# Learned estimates of DFT results for materials that may not exist

| compound | theory | remark | n-type SBH [eV] |
|---|---|---|---|
| YGa on InP(001) | ML-r2SCAN with HSE06 band edges | this method failed a lab check | 0.10 |